Surrogate-model predictions

Calculations on the Mo–Ti complex (Mo_Al–Ti_Al) in alpha-aluminium oxide with estimated HSE06 (remark: shallow levels aren't counted) yield a (-1/-2) charge transition level above the VBM of 6.71 eV.

With ML-predicted HSE06, we obtain for the P–Li complex (P_O–Li_i) in m-hafnium dioxide (remark: shallow levels aren't counted) a (+6/+4) charge transition level above the VBM of 1.74 eV.

Calculations on B on Si's site next to interstitial vanadium (V, which isn't a vacancy) in 4H-SiC in P63mc with ML-estimated HSE06 (remark: shallow levels aren't counted) yield a (+2/+1) charge transition level above the VBM of 1.28 eV.

With ML-estimated HSE06, we obtain for Cl on N's site next to Mo on Ga's site in wurtzite GaN in P63mc (remark: shallow levels aren't counted) a (+4/+3) charge transition level above the VBM of 0.59 eV.